Properties predicted by machine learning for possibly hypothetical materials:

With ML-r2SCAN, we obtain for the (111) surface of La16Si3Ge21Pd8 (Fmmm) a surface energy σ of 1.0 J/m2. With ML-r2SCAN, we obtain for O2SeZn3 (#136) an optical dielectric constant of 5.4.